Approximate values: calculated results with some random noise added.

Density functional theory with approximate r²SCAN (VASP, relaxed, k points: 4) puts the segregation energy from the bulk for the As-on-Ge defect in atomic layer 5 (site 3, next to 2 Ge and 2 Si atoms) of the Si0.5Ge0.5/amorphous Ti0.50(Si,Ge)0.50 junction, sample 22 at -0.4 eV.
As for the In-on-Ge defect in atomic layer 2 (site 3, next to 1 Ge and 3 Si atoms) of the Si0.5Ge0.5/amorphous Ti0.50(Si,Ge)0.50 junction, sample 7, the segregation energy from the bulk with approximate r²SCAN (Ansatz, unrelaxed, spin orbit: False) comes out at -0.33 eV.
The value we adopt for the approximate r²SCAN (VASP, relaxed, spin orbit: False) segregation energy from the bulk of substitutional Sn on Si site 2 (4 Si neighbors) in layer 4 of the a-Ti0.33(Si,Ge)0.67/Si0.5Ge0.5 contact (sample 3) is 0.04 eV.
With approximate r²SCAN (Ansatz, unrelaxed, k points: 2), the segregation energy from the bulk for S substituting for Si in plane 2 (site 1, 4 Si neighbors) at the a-Ti0.50Si0.50/Si interface, sample 14 is about -1.4 eV.
The segregation energy from the bulk that approximate r²SCAN (VASP, relaxed) assigns to the Ga-on-Ge defect in atomic layer 5 (site 3, next to 1 Ge and 3 Si atoms) of the Si0.5Ge0.5/amorphous Ti0.50(Si,Ge)0.50 junction, sample 4 is -0.25 eV.
Note that the approximate r²SCAN (Ansatz, unrelaxed) segregation energy from the bulk for Ga_Ge on the film side of the a-Ti0.33(Si,Ge)0.67/Si0.5Ge0.5 contact (sample 2, site 5, neighbors: 5 Ti + 1 Ge + 1 Si) is about -0.56 eV.
Applied to Sn substituting for Si in plane 1 (site 1, 4 Si neighbors) at the a-Pt0.50Si0.50/Si interface, sample 1, approximate HSE06+SOC gives the segregation energy from the bulk as 0.07 eV.
Density functional theory with approximate r²SCAN (VASP, relaxed) puts the segregation energy from the bulk for Al substituting for Si in plane 3 (site 4, 4 Si neighbors) at the a-Ti0.50Si0.50/Si interface, sample 17 at -1.53 eV.
The approximate r²SCAN (VASP, relaxed) functional places the segregation energy from the bulk for B for Si in plane 4 (site 1, with 4 Si as neighbours) at a contact of amorphous Ti0.50Si0.50 on Si, sample 23 at about -0.51 eV.
The segregation energy from the bulk that approximate r²SCAN (VASP, relaxed) assigns to the P dopant occupying Ge site 3 in plane 1 of an amorphous Ti0.50Ge0.50 contact to Ge (2 Ti and 3 Ge nearest neighbors, sample 1) is about -0.8 eV.
Going by approximate HSE06+SOC, the segregation energy from the bulk for S in a void of the film (site 3, with 3 Ti, 1 Ge and 3 Si as neighbours) at a contact of amorphous Ti0.50(Si,Ge)0.50 on Si0.5Ge0.5, sample 10 should be -2.9 eV.
Based on approximate r²SCAN (VASP, relaxed), the segregation energy from the bulk for As for Si in plane 2 (site 1, with 4 Si as neighbours) at a contact of amorphous Ni0.50Si0.50 on Si, sample 3 is estimated at -0.79 eV.
